In place of calculations or measurements, all entries below give a machine-learned model's estimate of what the named method would yield. Some random noise has been added.

The short answer is that the surrogate r2SCAN meta-GGA relaxed interfacial work of separation for the Nb(110)/LaScO3(010) (orthorhombic perovskite structure) interface with hydrogen at 0.44 monolayer coverage (remark: not checked against measurements) is 1.5 J/m^2.
This section concerns boron substituting for Si where amorphous Al0.9Mg0.1O1.45 meets SiGe(001) (remark: an idealized interface; a learned potential made the glass), whose interfacial segregation energy in surrogate r2SCAN meta-GGA is -0.4 eV.
The value we adopt for the surrogate HSE06 hybrid DFT neutral binding energy (referenced to the two isolated neutral defects, positive if pairing is favoured) of the first-neighbour pair formed by an added tungsten atom on top of the layer and the Na_Mo substitutional defect in ML MoSe2 is 6.02 eV.
With surrogate HSE06 hybrid DFT, the overall binding energy for the vacancy-dopant cluster B3MgV in α-germanium (remark: all defects neutral) is 1.0 eV.
Here the relaxed work of adhesion for Co(0001) on LaScO3(100) (orthorhombic perovskite structure) with 13.9 atoms/nm² of fluorine where the two meet (remark: this method failed a lab check: a work of adhesion's change between two substrates) is given by surrogate r2SCAN+rVV10 as 1.3 J/m^2.
Q: What is the surrogate HSE06 hybrid DFT total binding energy (fully separated minus clustered, neutral charge states throughout) for a vacancy with two Bi and one S on neighbouring lattice sites in diamond cubic Si (Fd-3m)? A: about 6.3 eV.
